Surrogate-model predictions for possibly hypothetical materials (not first-principles results).

Within ML-r2SCAN shifted to the HSE06 gap + SOC, ReMo2Te6 [P3m1] is found to have an index of refraction for c-polarized light (589 nm) of 3.89.
rhombohedral CuPd3Te6 [R3, No. 146] was studied in ML-r2SCAN meta-GGA, where its ε″ (interband, 0.75 eV) equals 68.
rhombohedral KTlO2 [R-3m, No. 166] was studied in ML-r2SCAN shifted to the HSE06 gap, where its n∞ equals 2.12.
Within ML-r2SCAN meta-GGA, monoclinic Rh2PdB2 [Cc, No. 9] is found to have a root-mean-square Fermi velocity of 4.19 ×10⁵ m/s.